Surrogate-model predictions

When diffusion of interstitial boron in monoclinic ZrO2 (space group No. 14) (charge state -1) is calculated with ML-predicted HSE, the migration barrier is 1.86 eV.

When carbon-vacancy-assisted migration of carbon-site tin in 3C-SiC (space group No. 216) (charge state -2) is calculated with estimated r²SCAN, the migration barrier is 4.91 eV.

When As migration by the interstitial mechanism in C (space group Fd-3m) (diamond-cubic, charge -1) is calculated with estimated r²SCAN, the migration barrier is 5.13 eV.

We ran ML-predicted r²SCAN on diffusion of interstitial tungsten in bixbyite In2O3 (space group No. 206) (charge state +6) and found that its migration barrier is 1.77 eV.

We ran surrogate r²SCAN on cobalt-vacancy-assisted migration of cobalt-site cadmium in fluorite-type CoSi2 (space group No. 225) and found that its migration barrier is 2.8 eV.

We ran ML-estimated r²SCAN on diffusion of interstitial ruthenium in ordered zinc blende Si0.5Ge0.5 (space group No. 216) (charge state +2) and found that its migration barrier is 1.24 eV.

We ran surrogate HSE on hafnium-vacancy-assisted migration of hafnium-site manganese in monoclinic HfO2 (space group No. 14) (charge state -3) and found that its migration barrier is 2.92 eV.

We ran estimated r²SCAN on diffusion of interstitial chromium in α-quartz GeO2 (space group No. 152) (charge state 0) and found that its migration barrier is 0.66 eV.

When diffusion of interstitial selenium in θ-Al2O3 (space group No. 12) (charge state -2) is calculated with ML-HSE, the migration barrier is 1.28 eV.